Machine-learning estimates, not calculations

film of tetragonal BaO$_2$(001) on rhombohedral BiI$_3$(0001) | ML-r²SCAN+rVV10 | work of separation 0.3 J/m²
film of L12 Ni$_3$Si(100) on tetragonal TmOI(001) | ML-r²SCAN+rVV10 (remark: this method failed a lab check: work of separation) | work of separation 1 J/m²
film of trigonal Ti$_6$O(0001) on tetragonal CoPt(101) | ML-r²SCAN+rVV10 | work of separation 5.3 J/m²
film of hexagonal AuSn(10$\bar{1}$1) on tetragonal Ta$_4$N$_5$(100) | ML-r²SCAN+rVV10 | work of separation 2 J/m²
I4/mmm TaNi2(001) on I4/mcm Ba3SiO5(001) | ML-r²SCAN+rVV10 (remark: this method failed a lab check: work of separation) | work of separation 1.2 J/m²
film of orthorhombic Nb$_3$B$_4$(001) on cubic BaNbO$_3$(110) | ML-r²SCAN+rVV10 | work of separation 2.5 J/m²
La$_2$SiO$_5$($\bar{1}$01) covered by Ca(111) | ML-r²SCAN+rVV10 (remark: this method failed a lab check: a work of adhesion's change between two substrates) | work of separation 1 J/m²
I4/mmm In(101) on P-4m2 Ga2AsP(100) [zincblende (110)] | ML-r²SCAN+rVV10 (remark: this method failed a lab check: work of separation) | work of separation 0.9 J/m²
film of tetragonal SrGa$_4$(101) on hexagonal Dy(0001) | ML-r²SCAN+rVV10 | work of separation 2.6 J/m²
film of orthorhombic Ca$_3$SiO(100) on rutile CoF$_2$(100) | ML-r²SCAN+rVV10 | work of separation 2 J/m²
film of α-V$_3$S(110) on cubic SnTe(100) | ML-r²SCAN+rVV10 (remark: this method failed a lab check: work of separation) | work of separation 1.7 J/m²
TiO2-terminated BaTiO$_3$(001) covered by In(101) | ML-r²SCAN+rVV10 (remark: this method failed a lab check: a work of adhesion's change between two substrates) | work of separation 0.8 J/m²